Machine-learning estimates, not calculations

| Crystal | Space group | System | Functional | Remark | Result |
|---|---|---|---|---|---|
| zinc-blende GaAs | - | F interstitial beside Zn in place of one Ga atom | ML-HSE06 | - | binding energy with the Fermi level at the conduction band's bottom -0.35 eV |
| crystalline InGaZnO4, with Ga and Zn ordered in rows | - | single Hf atom replacing In next to S at a site normally held by O | estimated HSE06 | - | binding energy (attraction positive) for Hf_In(+1) + S_O(+4) → Hf_In–S_O(+5) -1.16 eV |
| zinc-blende ZnSe | - | F at a site normally held by Se adjacent to the N interstitial | ML-HSE06 | - | binding energy (Fermi level at the conduction band's bottom) 1.31 eV |
| C-type Sc2O3 | - | Nb at a site normally held by Sc in the first coordination shell of Mg occupying one Sc site | ML-HSE06 | shallow levels aren't counted | position of the +1/0 level above the VBM 4.03 eV |
| wurtzite AlN | - | nearest-neighbor pair of lanthanum on the aluminum site and hafnium at an aluminum site | ML-predicted HSE06 | - | energy lowering upon pairing, Hf_Al(+1) + La_Al(+1) → Hf_Al–La_Al(+2) -0.23 eV |
| wurtzite GaN | - | Sc substituting for Ga beside P substituting for Ga | ML-predicted HSE06 | - | binding energy evaluated at the valence band's top 0.19 eV |
| monoclinic Ga2O3 | - | Mo_Ga-H_i pair | ML-HSE06 | - | binding energy (attraction positive) for Mo_Ga(+2) + H_i(+1) → Mo_Ga–H_i(+3) -0.72 eV |
| h-BN | P63/mmc | fluorine substituting for nitrogen next to an oxygen atom occupying a nitrogen site | ML-predicted HSE06 | - | binding energy with the Fermi level at the conduction band's bottom 2.05 eV |
| diamond | - | nearest-neighbour configuration of Au on the C sublattice and As substituting for C | surrogate HSE06 | shallow levels aren't counted | 0/-1 level, VBM-referenced 3.06 eV |
| HfZrO4 | Pc | aluminum in place of one zirconium atom paired with sodium substituting for zirconium, an ordered alloy | estimated HSE06 | - | neutral-state association energy 1.39 eV |
| monoclinic HfO2 | - | Sn_Hf-Ni_i complex | estimated HSE06 | shallow levels aren't counted | -2/-3 level, VBM-referenced 5.68 eV |
| hafnon (HfSiO4) | - | nearest-neighbour pair of the Na_Si substitutional defect and Sn on the Hf sublattice | ML-HSE06 | - | association energy for Na_Si(0) + Sn_Hf(0) → Na_Si–Sn_Hf(0) 0.72 eV |
| hexagonal La2O3 | - | As_La substitution paired with a N_O substitution | surrogate HSE06 | - | binding energy (positive if they attract) (between neutral defects) 1.02 eV |
| wurtzite ZnO | - | Li_Zn substitution paired with a Zn_O substitution | ML-estimated HSE06 | - | binding energy (positive if they attract) (Li_Zn(0) + Zn_O(+4) → Li_Zn–Zn_O(+4)) 3.51 eV |
| Ge-I | - | N on Ge's site next to interstitial Li | estimated HSE06 | - | binding energy with the Fermi level at mid-gap 0.98 eV |
| silicon | - | Ge on Si's site next to Pd on Si's site | ML-HSE06 | shallow levels aren't counted | +2/+1 charge-state transition energy above the VBM 0.02 eV |
| SiC | P63mc | C-site Bi with an adjacent C vacancy with charge -1, 4H | surrogate r2SCAN | - | migration barrier 4.74 eV |
| tetragonal GeO2 | - | one Fe atom in place of a host Ge atom adjacent to an interstitial Cu atom | surrogate HSE06 | - | binding energy of the pair in charge state +3 0.03 eV |
| rutile SnO2 | P42/mnm | interstitial N atom in the first coordination shell of one Mg atom in place of a host Sn atom | estimated HSE06 | shallow levels aren't counted | transition level above valence band (+2/+1) 0.17 eV |
| zinc-blende ZnS | - | In_Zn-Mg_Zn complex | ML-estimated HSE06 | - | binding energy (positive if they attract) (In_Zn(+1) + Mg_Zn(0) → In_Zn–Mg_Zn(+1)) 0.06 eV |
| monoclinic ZrO2 | - | single Si atom replacing Zr immediately neighbouring Be at a site normally held by Zr | ML-estimated HSE06 | - | binding energy of the +1 complex 1.14 eV |
| α-Al2O3 | R-3c | 1NN complex of the Na_Al substitutional defect with the Y-on-Al substitution | ML-predicted HSE06 | shallow levels aren't counted | energy of the +1/0 transition below the conduction band bottom 7.44 eV |
| zinc-blende SiGe | F-43m | C on Si's site next to interstitial Co, an ordered alloy | ML-estimated HSE06 | - | binding energy for all-neutral constituents 0.27 eV |
| bromellite (BeO) | - | As on Be's site next to Li on Be's site | ML-predicted HSE06 | - | complex binding energy with E_F at mid-gap 0.75 eV |